1. monoclinic Zn3Mo2O9 in No. 11: ML-hybrid DFT (HSE06) (remark: without LO-TO splitting) highest Γ-point phonon frequency 1011 cm-1